Surrogate-model predictions for known or invented materials (not calculations)

Calculations on the (001) surface of ScIn3Se6 (P2_1/m) with ML-r2SCAN+rVV10 yield an E_vac − E_VBM of 5.99 eV.
Calculations on the (131) surface of Ca3V2O8 (Cmce) with ML-r2SCAN+rVV10 yield an E_vac − E_VBM of 6.84 eV.
Calculations on the (210) surface of Cs2SrO2 (Pmn21) with ML-r2SCAN+rVV10 yield an E_vac − E_VBM of 2.12 eV.
With ML-DFT-r2SCAN, we obtain for the (001) surface of NaCd2GaO4 (I-42m) an E_vac − E_VBM of 4.92 eV.
Calculations on the (111) surface of ZnBe7O8 (P-4m2) with ML-DFT-r2SCAN yield an E_vac − E_VBM of 6.41 eV.
Calculations on the (110) surface of ScAlTa2O8 (Imm2) with ML-DFT-r2SCAN yield an E_vac − E_VBM of 7.66 eV.
Calculations on the (11-22) surface of Ca3C3Te (P-6m2) with ML-DFT-r2SCAN yield an E_vac − E_VBM of 3.30 eV.
Calculations on the (010) surface of B6SbAsP4 (Cc) with ML-r2SCAN+rVV10 yield an E_vac − E_VBM of 5.29 eV.
Calculations on the (100) surface of CsSc2F7 (Cmmm) with ML-DFT-r2SCAN yield an E_vac − E_VBM of 8.82 eV.
With ML-r2SCAN+rVV10, we obtain for the (011) surface of H2O (C2221) an E_vac − E_VBM of 7.38 eV.
Calculations on the (100) surface of B2AsSb (I-42d) with ML-DFT-r2SCAN yield an E_vac − E_VBM of 4.89 eV.
Calculations on the (001) surface of Pb2CdUS6 (P2_1/c) with ML-DFT-r2SCAN yield an E_vac − E_VBM of 5.53 eV.
Calculations on the (001) surface of ordered Cd0.2Zn0.8Te0.8Se0.2 (Fmmm) with ML-DFT-r2SCAN yield an E_vac − E_VBM of 5.50 eV.
Calculations on the (101) surface of Dy3TaO7 (Fmmm) with ML-DFT-r2SCAN (remark: 4f levels left out) yield an E_vac − E_VBM of 6.29 eV.
With ML-DFT-r2SCAN, we obtain for the (201) surface of Rb2La2Ti3O10 (Cmce) an E_vac − E_VBM of 4.86 eV.
Calculations on the (110) surface of CaCdSi2O6 (C2/c) with ML-r2SCAN+U yield an E_vac − E_VBM of 7.24 eV.